Rough figures, taken from calculations and perturbed at random

alpha-Al2O3, nearest-neighbor pair of zinc in place of one aluminum atom and lanthanum replacing an aluminum atom | approximate HSE06 | binding energy (positive if they attract) (La_Al(0) + Zn_Al(-1) → La_Al–Zn_Al(-1)): -0.25 eV
polar orthorhombic HfO2, N on O's site | approximate HSE06 (remark: the host may rearrange around N_O(+5); N_O(+5) may not be converged) | ε(+5/+3) referenced to the valence band edge: 0.99 eV
4H-SiC (space group P63mc), nearest-neighbor pair of gallium at a silicon site and boron substituting for carbon | approximate HSE06 | binding energy (positive if they attract) (between neutral defects): 1.11 eV
wurtzite GaN, F substituting for N next to Fe on the Ga sublattice | approximate HSE06 | binding energy at E_F = the conduction band's bottom: 0.65 eV